Output of a DFT surrogate for real and hypothetical materials (not calculations).

Calculations on SrKAs [P6_3/mmc] with ML-r²SCAN+rVV10 yield a hole effective mass m_p* of 0.54 m0. Calculations on Sm2As4O9 [P-1] with ML-r²SCAN yield a hole effective mass m_p* of 3.5 m0. With ML-r²SCAN, we obtain for Be4CaC2O9 [Pnma] a hole effective mass m_p* of 5.8 m0. Calculations on NiMgYbH4 [P2_13] with ML-r²SCAN yield a hole effective mass m_p* of 21.2 m0. With ML-r²SCAN, we obtain for AlCO4 [Pm] a hole effective mass m_p* of 5.1 m0. Calculations on Sn3Sr4O10 [Aea2] with an ML model of a calculation of effective masses (r²SCAN on HSE06's structure, without spin-orbit coupling) yield a direction-averaged hole mass of 3.14 m0. With ML-r²SCAN+rVV10, we obtain for Sr3PN [P6_3/mmc] a hole effective mass m_p* of 0.47 m0. With ML-r²SCAN+rVV10, we obtain for PuF3Cl [Imma] a hole effective mass m_p* of 3.21 m0. With ML-r²SCAN+rVV10, we obtain for Mg10Tl5H19NO4 [P-1] a hole effective mass m_p* of 1.39 m0. With ML-r²SCAN+rVV10, we obtain for C12H6O2S4 [P2_1/c] a hole effective mass m_p* of 4.2 m0. With ML-r²SCAN+rVV10, we obtain for Ag2GeTe3 [Cmc2_1] a hole effective mass m_p* of 0.55 m0. With ML-r²SCAN+rVV10, we obtain for URb2O2F4 [C2/m] a hole effective mass m_p* of 12.7 m0. Calculations on Pu2Ag2IrRhBr18 [P-1] with ML-r²SCAN+rVV10 yield a hole effective mass m_p* of 4.4 m0. Calculations on NpBa2NaO6 [C2/m] with an ML model of a calculation of effective masses (r²SCAN on PBE0's structure, without spin-orbit coupling) yield a direction-averaged hole mass of 3.4 m0. With ML-r²SCAN+rVV10, we obtain for HgMgK2I6 [P3_221] a hole effective mass m_p* of 1.68 m0. With ML-r²SCAN, we obtain for PtNaTlF6 [Fddd] a hole effective mass m_p* of 4.9 m0.